Surrogate-model predictions

[ML-estimated r2SCAN+rVV10] I-42d ZnCN2(110) on a Cmc2_1 K2Se3(110) substrate: work of separation = 0.44 J/m²
[ML-estimated r2SCAN+rVV10] F-43m BP(111)B on I4/mmm Bi2O2Se(112): work of separation = 1.6 J/m²
[ML-estimated r2SCAN+rVV10] Pm-3m YbHg(100) on a P6_3/mmc Ru(0001) substrate: work of separation = 3.01 J/m²
[ML-estimated r2SCAN+rVV10] Fm-3m Ca(111) on an Immm Nb3B4(001) substrate: work of separation = 2.16 J/m²
[ML-estimated r2SCAN+rVV10] Fm-3m K2O(110) on Pnma MoO3(100): work of separation = 0.82 J/m²
[ML-estimated r2SCAN+rVV10] LaAlO3(11−20) with a Ru(0001) overlayer (remark: this method failed a lab check: a work of adhesion's change between two substrates): work of separation = 1.46 J/m²
[ML-estimated r2SCAN+rVV10] Pm-3m BaSnO3(100) on a Pm-3m KMgH3(100) substrate: work of separation = 1.12 J/m²
[ML-estimated r2SCAN+rVV10] I4/mcm Zr2Ni(110) on a Pnnm FeAs2(001) substrate (remark: this method failed a lab check: work of separation): work of separation = 4.26 J/m²